Estimated by a model fitted to DFT

1. P63/mmc VP(10-10) on I4/mmm Y2BiO2(103): surrogate r2SCAN+rVV10 work per unit area to separate the interface into two free surfaces 1.15 J/m²
2. cubic TiW(110) [bcc (110)] grown on hexagonal CaP(101̄0): surrogate r2SCAN+rVV10 (remark: this method failed a lab check: work of separation) work per unit area to separate the interface into two free surfaces 2.73 J/m²
3. P63/mmc Ti(10-10) on Pnnm OsSb2(010): surrogate r2SCAN+rVV10 (remark: this method failed a lab check: work of separation) work per unit area to separate the interface into two free surfaces 3.34 J/m²
4. Rh(001) deposited on rock salt-structured BaO(001): surrogate r2SCAN+rVV10 (remark: this method failed a lab check: a work of adhesion's change between two substrates) reversible work per unit area to separate the interface into two free surfaces 1.32 J/m²
5. tetragonal CuAu(001) grown on cubic YPt₃(100): surrogate r2SCAN+rVV10 work per unit area to separate the interface into two free surfaces 4.74 J/m²
6. hexagonal Al₅C₃N(0001) grown on chalcopyrite CuBS₂(110): surrogate r2SCAN+rVV10 work per unit area to separate the interface into two free surfaces 0.46 J/m²
7. Fm-3m VH2(110) on F-43m TiPtGe(110): surrogate r2SCAN+rVV10 (remark: this method failed a lab check: work of separation) work per unit area to separate the interface into two free surfaces 3.07 J/m²
8. rock-salt InTe(110) grown on hexagonal ScB₂(101̄1): surrogate r2SCAN+rVV10 work per unit area to separate the interface into two free surfaces 1.83 J/m²
9. rhombohedral TlSbTe₂(0001) grown on rhombohedral RbHoS₂(101̄4): surrogate r2SCAN+rVV10 work per unit area to separate the interface into two free surfaces 0.32 J/m²
10. tetragonal Ni₃P(110) grown on cubic Ca(111): surrogate r2SCAN+rVV10 work per unit area to separate the interface into two free surfaces 2.43 J/m²
11. hexagonal TaB₂(101̄1) grown on cubic TbHg(110): surrogate r2SCAN+rVV10 work per unit area to separate the interface into two free surfaces 2.51 J/m²
12. tetragonal FePt(001) grown on tetragonal BaO₂(001): surrogate r2SCAN+rVV10 (remark: this method failed a lab check: work of separation) work per unit area to separate the interface into two free surfaces 3.31 J/m²
13. hexagonal ScB₂(112̄0) grown on tetragonal CrO₂(101): surrogate r2SCAN+rVV10 work per unit area to separate the interface into two free surfaces 3.76 J/m²
14. Fm-3m Au(111) on P6/mmm MgB2(10-10): surrogate r2SCAN+rVV10 work per unit area to separate the interface into two free surfaces 2.33 J/m²
15. cuprite Cu₂O(110) grown on hexagonal Na₃P(0001): surrogate r2SCAN+rVV10 work per unit area to separate the interface into two free surfaces 2.1 J/m²
16. Y(0001) on CaWO4(112) (scheelite structure): surrogate r2SCAN+rVV10 (remark: this method failed a lab check: a work of adhesion's change between two substrates) reversible work per unit area to separate the interface into two free surfaces 1.77 J/m²